Estimates, from a fitted model

By comparison, the ML-estimated refractive index n of TbBiO3 is 2.33.
The ML-estimated highest optical phonon frequency of PdSb2I takes the value 210 cm⁻¹.
Product: scandium(III) selenide
ML-estimated ΔH_f: -1.9 eV/atom
At ambient conditions the ML-estimated thermal conductivity of Pnma Y2Se3 is 0.0267 W/(cm K).
For comparison, F4PbSn has an ML-estimated average atomic volume of 16.76 Å³.
Slide 4: Ba3Er2(AsS4)4 at a glance
ML-estimated atomic volume: 25.6 Å³
The accepted ML-estimated elastic stiffness c_44 of Cs2Ba2YF9 is 13.2 GPa.
The room-temperature ML-estimated melting point of LuTl12Rh4 is 1022 K.